Estimates, from a fitted model

Each compound, then its ML-estimated thermal expansion coefficient [10⁻⁶/K]
NiSn4 = 16.9
RbLuW2O8 = 9.9
Er2Si0.1Ge1.9O7 = 4.9
Si0.954Pt0.046 = 6.5
Na7Rb3SbCdP3 = 30.2
CuAl0.79Ga0.21O2 = 7.4
AgSi3 = 7.5
Ca2Cu0.6Mg0.4MoO6 = 11.1
Cs3K(TeO4)2 (P-3m1) = 29.9
Gd2ScCrO6 (P21/c) = 8.9
TmBiTe0.98S0.02O6 = 6.6
FePdAuF7 = 14.6
GeC (P63mc) = 3.3
YbInO3 = 7.6
Mn2H8Se3N2O12 = 20.7
Y2Zr2Te7 = 13.7